ML estimates

ML-DFT (r2SCAN) run on Mo2WY [No. 62] (remark: probably metallic, and in good metals electrons carry most of the heat) finished: minimum lattice thermal conductivity = 0.775 W/(m K)